Estimated by a model fitted to DFT

1. ZrRh3(100) with a cubic TaN(100) overlayer: surrogate r2SCAN+rVV10 work of separation W_sep 3.98 J m-2
2. PtTe2(0001) with a VH2(110) overlayer: surrogate r2SCAN+rVV10 work of separation W_sep 1.22 J m-2
3. P-3m1 MgO2H2(0001) on P63mc CdS(0001)A: surrogate r2SCAN+rVV10 work of separation W_sep 0.28 J m-2
4. InP(110) with a TiB(001) overlayer: surrogate r2SCAN+rVV10 (remark: this method failed a lab check: work of separation) work of separation W_sep 2.27 J m-2
5. P4/mmm CoPt(101) on P-1 In4Sn3O12(001): surrogate r2SCAN+rVV10 (remark: this method failed a lab check: work of separation) work of separation W_sep 1.74 J m-2
6. SnO(001) with an InAs(100) overlayer: surrogate r2SCAN+rVV10 work of separation W_sep 0.34 J m-2
7. Ag2GeS3(100) with a Ca3PN(110) overlayer: surrogate r2SCAN+rVV10 work of separation W_sep 1.11 J m-2
8. Fm-3m NbN(100) on Fd-3m YNi2(100): surrogate r2SCAN+rVV10 work of separation W_sep 2.56 J m-2